Surrogate-model predictions

crystal, space group, system, method, remark, result
SnO2, P42/mnm, "Fe migration by the interstitial mechanism, rutile, charge +3", ML-DFT (r2SCAN), -, migration barrier 0.53 eV
diamond-cubic Ge, Fd-3m, Be on Ge's site next to interstitial H, estimated hybrid DFT (HSE06), -, "pairing energy (p-type limit, EF = Ev, isolated defects minus complex) 1.12 eV"
InGaZnO4, P2/m, "Ge on Zn's site next to Li on Ga's site, an ordered alloy", ML-predicted hybrid DFT (HSE06), -, "pairing energy (p-type limit, EF = Ev, isolated defects minus complex) 0.02 eV"
m-hafnium oxide, -, complex formed by lutetium substituting for hafnium and magnesium substituting for hafnium (Lu_{Hf}–Mg_{Hf}), ML-hybrid DFT (HSE06), -, "pairing energy (n-type limit, EF = Ec, isolated defects minus complex) -0.33 eV"
θ-alumina, C2/m, "interstitial copper (Cu_{i}) diffusion, doubly positive", surrogate DFT (r2SCAN), -, migration barrier 0.49 eV
β-gallium oxide, -, complex formed by arsenic substituting for oxygen and beryllium substituting for gallium (As_{O}–Be_{Ga}), ML-estimated hybrid DFT (HSE06), shallow levels aren't counted, (0/-1) CTL below the CBM 1.23 eV
β-silicon nitride, -, complex formed by carbon substituting for nitrogen and carbon substituting for nitrogen (C_{N}–C_{N}), ML-predicted hybrid DFT (HSE06), -, "pairing energy (C_{N}[0] + C_{N}[0] ⇌ (C_{N}–C_{N})[0], isolated defects minus complex) 0.83 eV"
zinc-blende ZnS, F-43m, "interstitial platinum (Pt_{i}) diffusion, doubly positive", ML-predicted DFT (r2SCAN), -, migration barrier 1.02 eV
zinc-blende AlAs, F-43m, Li on Al's site next to a vacancy of As, ML-predicted hybrid DFT (HSE06), -, "pairing energy (Li_{Al}[0] + V_{As}[+1] ⇌ (Li_{Al}–V_{As})[+1], isolated defects minus complex) 2.4 eV"
wurtzite gallium nitride, -, complex formed by interstitial carbon and a gallium interstitial (C_{i}–Ga_{i}), ML-estimated hybrid DFT (HSE06), shallow levels aren't counted, (0/-1) CTL above the VBM 3.19 eV
HfZrO4, Pc, "Ca on Hf's site next to interstitial Zr, an ordered alloy", ML-estimated hybrid DFT (HSE06), -, "pairing energy (Ca_{Hf}[-2] + Zr_{i}[+2] ⇌ (Ca_{Hf}–Zr_{i})[0], isolated defects minus complex) 1.11 eV"
wurtzite zinc oxide, P63mc, "interstitial nitrogen (N_{i}) diffusion, triply negative", ML-DFT (r2SCAN), -, migration barrier 1.65 eV
diamond cubic silicon, -, complex formed by a silver substitutional and interstitial manganese (Ag_{Si}–Mn_{i}), ML-hybrid DFT (HSE06), -, "pairing energy (Ag_{Si}[0] + Mn_{i}[+2] ⇌ (Ag_{Si}–Mn_{i})[+2], isolated defects minus complex) 1.08 eV"
SnO, P4/nmm, "Pd migration by the interstitial mechanism, tetragonal, charge 0", ML-estimated hybrid DFT (HSE06), -, migration barrier 0.65 eV
zinc-blende ZnTe, F-43m, "V_{Zn}-mediated Mn_{Zn} diffusion, singly negative", ML-estimated DFT (r2SCAN), -, migration barrier 1.29 eV
MgO (magnesium oxide), Fm-3m, complex formed by gallium substituting for oxygen and nitrogen substituting for oxygen (Ga_{O}–N_{O}), ML-hybrid DFT (HSE06), shallow levels aren't counted, (+2/0) CTL above the VBM 3.04 eV
baddeleyite (zirconia), -, complex formed by an oxygen monovacancy and interstitial lithium (V_{O}–Li_{i}), surrogate hybrid DFT (HSE06), -, "pairing energy (V_{O}[0] + Li_{i}[+1] ⇌ (V_{O}–Li_{i})[+1], isolated defects minus complex) 0.66 eV"
C (carbon), Fd-3m, complex formed by a silicon substitutional and a tin substitutional (Si_{C}–Sn_{C}), estimated hybrid DFT (HSE06), -, "pairing energy (n-type limit, EF = Ec, isolated defects minus complex) -3.18 eV"
4H-silicon carbide, P63mc, complex formed by manganese substituting for silicon and a silicon monovacancy (Mn_{Si}–V_{Si}), ML-predicted hybrid DFT (HSE06), -, "pairing energy (neutral defects, isolated defects minus complex) 0.87 eV"
alpha-quartz SiO2, P3221, B on Si's site next to interstitial O, surrogate hybrid DFT (HSE06), -, "pairing energy (B_{Si}[0] + O_{i}[0] ⇌ (B_{Si}–O_{i})[0], isolated defects minus complex) 1.99 eV"
2H-MoS2, P63/mmc, Mg on Mo's site next to P on Mo's site, ML-hybrid DFT (HSE06), -, "pairing energy (Mg_{Mo}[-1] + P_{Mo}[-1] ⇌ (Mg_{Mo}–P_{Mo})[-2], isolated defects minus complex) 0.4 eV"
zinc-blende gallium arsenide, -, complex formed by arsenic on the gallium site and yttrium substituting for gallium (As_{Ga}–Y_{Ga}), surrogate hybrid DFT (HSE06), -, "pairing energy (As_{Ga}[+2] + Y_{Ga}[0] ⇌ (As_{Ga}–Y_{Ga})[+2], isolated defects minus complex) 0.1 eV"
GeO2, P3121, "H migration by the interstitial mechanism, α-quartz, charge -1", ML-predicted DFT (r2SCAN), -, migration barrier 0.56 eV
HfSiO4, I41/amd, Mg on Si's site next to Ti on Hf's site, ML-estimated hybrid DFT (HSE06), -, "pairing energy (EF = Ev + Eg/2, isolated defects minus complex) 0.56 eV"